The following values are all machine-learning estimates of the named functional's results, rather than calculations or measurements. Some random noise has been added.

The binding energy (separated minus paired, all defects neutral) that ML-predicted HSE assigns to an added F atom on top of the layer captured by the Se monovacancy in 1L-WSe2 is 3.51 eV.
What does ML-predicted HSE give for the binding energy (positive if they attract) (between neutral defects) of C substituting for O adjacent to In substituting for Hf in HfO$_{2}$ (Pca2$_{1}$)? 1.09 eV.
For reference, the ML-predicted HSE pair binding energy (neutral pair from neutral constituents, isolated defects minus complex) for Ge on Al's site next to interstitial Ni in α-Al2O3 (R-3c) is about 1.37 eV.
The binding energy of the complex for neutral defects (positive means attraction) that ML-predicted HSE assigns to the Al_{i}–P_{S} pair in zinc-blende ZnS is 4.5 eV.
ML-predicted HSE puts the binding energy (positive if they attract) (between neutral defects) for Sr replacing W adjacent to Ti replacing W (SrW–TiW) in 2H-WS2 (P6_3/mmc, No. 194) at about 0.7 eV.
The entry for an interstitial Ag atom adjacent to an interstitial Pt atom ($\mathrm{Ag_{i}}$–$\mathrm{Pt_{i}}$) in cubic SZn records the ML-predicted HSE binding energy of the complex (positive if bound) for neutral pair from neutral constituents as 1.48 eV.
In ML-predicted HSE, the complex binding energy for neutral defects (positive = bound) associated with interstitial sulfur paired with gold replacing silicon in zinc-blende SiC is 3.1 eV.
The ML-predicted HSE number for the complex binding energy (neutral defects, energy cost of separating the pair) of a Te–Zn defect pair (Te<sub>O</sub>–Zn<sub>Ti</sub>) in anatase (TiO<sub>2</sub>) is 2.54 eV.
What does ML-predicted HSE give for the binding energy for neutral pair from neutral constituents (energy released on pairing) of the Ag_{i}–Ag_{i} center in diamond (C)? 2.5 eV.
Entry for the (H(O) + V(O)) complex in α-quartz GeO2 (P3121): ML-predicted HSE association energy (neutral defects, isolated defects minus complex) = 1.2 eV.
Entry for Br substituting for As next to Ag at an interstitial site in cubic boron monoarsenide (No. 216): ML-predicted HSE binding energy for neutral defects (energy cost of separating the pair) = about 1.39 eV.
The ML-predicted HSE result for the pairwise binding energy of one As atom in place of a host Te atom and the Te vacancy side by side in 1L-MoTe2 (remark: all defects neutral) is 0.4 eV.
